## orthorhombic CsS(010) on a chalcopyrite-type ZnSnSb₂(101) substrate
ML-r2SCAN+rVV10 results
remark: this method failed a lab check
work of separation: 0.5 J/m²

## a-Si₂₆.₇Al₄.₃Zr₂.₉B₂.₂O₅₃.₇N₁₀.₂
ML-r²SCAN results
remark: a learned potential made the glass
static dielectric constant: 5.5

## monoclinic Bi14 O38 Pb1 Se5 Sr3 (#12)
ML-r²SCAN results
mean electron effective mass: 0.9 electron masses

## (310) cubic Hf2 Mn3 O1 surface (#213)
ML-r²SCAN results
work function: 3.6 eV

## (311) cubic Cu6 Ge1 Mo1 S8 surface (#216)
ML-r2SCAN+rVV10 results
ionization potential: 5.2 eV

## monoclinic Ba1 Ge2 S16 Sb4 (#8), Sb vacancy defect
ML-r2SCAN+rVV10 with HSE06 band edges results
remark: further charges may be stable
transition level above valence band (0/-1): 0.9 eV

## CuAu-I-type MnPt(001) on a rhombohedral PdCoO₂(011̄2) substrate, coincidence cell 3
ML-r2SCAN+rVV10 results
remark: this method failed a lab check
work of separation: 2.9 J/m²

## CsPd2As4 (I4/mmm), (301) surface
ML-r²SCAN results
work function: 3.7 eV

## hexagonal Cd1 Se1 (#186), In atom occupying a Cd lattice site, defect formation energy minimized over growth conditions
ML-r2SCAN+rVV10 with HSE06 band edges results
remark: further charges may be stable
formation energy with Fermi level in mid gap: -0.5 eV

## B2 TmTl(100) on α-B₆O(0001), coincidence cell 2
ML-r2SCAN+rVV10 with HSE06 band edges results
remark: this method failed a lab check; 4f levels left out
electron barrier: 0.1 eV

## cubic AlP(110) on a trigonal Er₂O₂Se(011̄1) substrate
ML-r2SCAN+rVV10 results
remark: this method failed a lab check
work of separation: 0.9 J/m²

## β-Ga₂O₃/β-(AlₓIn₁₋ₓ)₂O₃ (x = 0.75) interface, coherently strained to (001)-oriented β-AlIn₀.₂₅Ga₀.₇₅O₃
an ML model of a dielectric-dependent hybrid + spin-orbit coupling results
remark: this method failed a lab check
electron barrier from the first layer into the second: 0.8 eV

## a-Zr₁₅.₁Bi₁₁.₃Ti₈.₈O₆₄.₈
ML-r2SCAN+rVV10 results
remark: a learned potential made the glass
Young's modulus: 95 GPa

## Si₁₋ₓGeₓ (x = 0.625)/Si₁₋ₓGeₓ (x = 0.25) interface, coherently strained to (001)-oriented Ge
ML-HSE06 + spin-orbit coupling results
remark: this method failed a lab check
electron barrier from the first layer into the second: -0.4 eV

## C6H5Cl3KNO5Ru (P-1), neutral O vacancy, O-rich
ML-r2SCAN+rVV10 results
formation energy: 3.4 eV

## rhombohedral Cs1 N2 Pa1 (#166)
ML-HSE06 with spin-orbit coupling where it matters results
mean electron effective mass: 0.8 electron masses

## amorphous Sr54Y24Zr22 oxide
ML-r²SCAN results
remark: a learned potential made the glass
static dielectric constant: 16

## rhombohedral In1 La1 O2 Sc2 (#146)
ML-GGA-PBEsol results
resistivity at 300 K: 72 μΩ cm

## KAg3Te2 (C2/m), (31-2) surface
ML-r2SCAN+rVV10 results
ionization potential: 4.5 eV

## cubic Ga12 Ho4 Ni1 (#229)
ML-r²SCAN results
bulk modulus: 89 GPa

## orthorhombic La5 Rh6 Y1 (#71)
ML-r²SCAN results
predicted band gap: 0.0 eV

## cubic Rb₂PtCl₆(111) on rhombohedral BaSnF₆(112̄0)
ML-r2SCAN+rVV10 with HSE06 band edges results
valence offset (film less substrate): 3.5 eV

## amorphous Ti₀.₉Ba₀.₁O₁.₉ on top of 4H-SiC
ML-r2SCAN with hybrid band edges results
remark: a learned potential made the glass; this method failed a lab check
electron barrier: -0.3 eV

## monoclinic Ge2 Se3 Te1 (#5), temperature: 300
ML-r2SCAN+rVV10 results
mean lattice thermal conductivity with one isotope of each element at 300 K by the Boltzmann equation in r2SCAN: 3.0 W/(m K)